Machine-learning estimates, not calculations

Q: What does ML-estimated HSE06 give for Al on Si's site next to I on C's site in 4H-SiC?
A: The binding energy at E_F = mid-gap is 1.95 eV.

Q: What does ML-estimated HSE06 give for a complex of N at an interstitial site and an interstitial Fe atom at nearest-neighbour separation in alpha-quartz GeO2 (P3121) (remark: shallow levels aren't counted)?
A: The transition level above valence band (0/-1) is 4.44 eV.

Task: estimate the ML-HSE06 result for Al substituting for Si immediately neighbouring one Br atom in place of a host O atom in HfSiO4 (I41/amd).
Answer: E_B (neutral) 6.34 eV

Q: What does surrogate r2SCAN give for the Sn interstitial, q = +2 in Al2O3 (corundum)?
A: The migration barrier is 2.59 eV.

Q: What does ML-HSE06 give for a complex of one Ca atom in place of a host Ga atom and the Sr_Ga substitutional defect at nearest-neighbour separation in monoclinic Ga2O3 (remark: shallow levels aren't counted)?
A: The transition level above valence band (0/-1) is 1.06 eV.

Task: estimate the estimated HSE06 result for a complex of a Sc_Hf substitution and Te replacing an O atom in polar orthorhombic HfO2.
Answer: defect-pair binding energy for Sc_Hf(-1) + Te_O(-2) → Sc_Hf–Te_O(-3) 0.21 eV

Task: estimate the ML-predicted HSE06 result for a nearest-neighbor pair of a Na_i interstitial and substitutional F on the O sublattice in ZrSiO4 (I41/amd) (remark: shallow levels aren't counted).
Answer: ε(0/-2) above the valence band maximum 6.2 eV

Q: What does estimated HSE06 give for migration of interstitial Hf in InP (F-43m) (zinc-blende, charge +1)?
A: The energy barrier for diffusion (excluding formation) is 1.58 eV.

Task: estimate the ML-HSE06 result for Y on the Si sublattice in the first coordination shell of the C-on-Si substitution in α-quartz SiO2 (P3221).
Answer: Fermi-level-dependent binding energy at mid-gap 1.08 eV

Task: estimate the ML-estimated HSE06 result for Ag on Si's site next to Cl on Si's site in diamond cubic Si (Fd-3m).
Answer: binding energy (positive if they attract) (Ag_Si(0) + Cl_Si(+1) → Ag_Si–Cl_Si(+1)) 2.77 eV

Task: estimate the ML-HSE06 result for a nearest-neighbor pair of P at a Cu site and a La atom occupying a Cu site in Cu2O (Pn-3m).
Answer: complex binding energy, La_Cu(+2) + P_Cu(0) → La_Cu–P_Cu(+2) 0.67 eV

Q: What does ML-HSE06 give for Ti in interstitial configuration with charge +4 in BeO (P63mc) (wurtzite)?
A: The migration energy is 2.5 eV.

Q: What does ML-predicted HSE06 give for the 1NN complex of one K atom in an interstitial position with a single C atom replacing As in zinc-blende GaAs (F-43m)?
A: The Fermi-level-dependent binding energy at the valence band's top is 0.31 eV.

Task: estimate the surrogate HSE06 result for a nearest-neighbor pair of zirconium in place of one yttrium atom and tellurium in place of one oxygen atom in bixbyite Y2O3 (remark: shallow levels aren't counted).
Answer: energy of the +5/+3 transition above the valence band top 0.44 eV

Q: What does ML-HSE06 give for C occupying one N site next to one Cd atom in place of a host B atom in BN (F-43m) (remark: shallow levels aren't counted)?
A: The ε(+1/0) referenced to the valence band edge is 0.69 eV.

Q: What does ML-predicted HSE06 give for Ba on the Ga sublattice directly beside Nb at a site normally held by Ga in wurtzite GaN (P63mc)?
A: The binding energy (positive if they attract) (Fermi level at mid-gap) is 1.27 eV.

Task: estimate the estimated HSE06 result for the Na_In-Cl_i pair in bixbyite In2O3.
Answer: charge-neutral pair binding energy 3.04 eV

Task: estimate the surrogate HSE06 result for nitrogen at an oxygen site next to a Sc_Zn substitution in wurtzite ZnO (P63mc) (remark: shallow levels aren't counted).
Answer: thermodynamic +1/0 level above the valence band 0.7 eV

Task: estimate the ML-estimated HSE06 result for one In atom in place of a host Zr atom and Zn on the Zr sublattice side by side in monoclinic ZrO2.
Answer: neutral-state association energy 0.99 eV

Task: estimate the ML-HSE06 result for Al on Mg's site next to P on Mg's site in MgO (Fm-3m) (remark: shallow levels aren't counted).
Answer: -2/-3 thermodynamic level (from VBM) 6.34 eV

Q: What does ML-estimated r2SCAN give for Ru_i^+1 in AlAs (zinc-blende)?
A: The migration barrier is 0.9 eV.

Q: What does surrogate HSE06 give for the +1 state of N on interstitial sites in rhombohedral LaAlO3?
A: The energy barrier for diffusion (excluding formation) is 1.88 eV.

Task: estimate the estimated HSE06 result for the first-neighbour pair formed by a vacancy on the O sublattice and Ca substituting for Ce in ceria (CeO2) (Fm-3m) (remark: shallow levels aren't counted).
Answer: (+2/0) level measured from the valence band maximum 0.78 eV

Task: estimate the estimated HSE06 result for substitutional P on the Zn sublattice next to a W_Zn substitution in zinc-blende ZnTe.
Answer: energy gain upon P_Zn(-1) + W_Zn(0) → P_Zn–W_Zn(-1) 0.39 eV

Task: estimate the ML-HSE06 result for the nearest-neighbour pair of In at a site normally held by Ge and one Zn atom in place of a host Ge atom in germanium (remark: shallow levels aren't counted).
Answer: location of ε(-2/-3) above the valence band edge 0.61 eV

Q: What does ML-predicted HSE06 give for the Al_Hf-Cu_i complex in HfZrO4 (Pc) (an ordered alloy)?
A: The binding energy for E_F pinned at mid-gap is 0.9 eV.

Task: estimate the ML-estimated HSE06 result for Zr interstitial in the +1 charge state in BAs (zinc-blende).
Answer: hopping barrier for long-range diffusion 3.06 eV

Task: estimate the ML-estimated HSE06 result for substitutional O on the N site directly beside Fe occupying one Al site in wurtzite AlN.
Answer: binding energy with the Fermi level at mid-gap 0.6 eV